Y2Co2Sn2C (No. 12) was studied in ML-r²SCAN, where its real permittivity ε′ at 633 nm equals 4.3.
Within ML-r²SCAN, Ti2Nb3W2N8 (No. 194) is found to have a N(E_F) of 0.310 per eV per atom.
Within ML-r2SCAN+rVV10, K6Sr3Mg3Cd2Sb10 (No. 8) is found to have an average volume per atom of 32.8 Å3/atom.
Within ML-r²SCAN, CaAgGa6 (No. 25) is found to have a daylight transmittance of a 10 nm film of 13.4 %.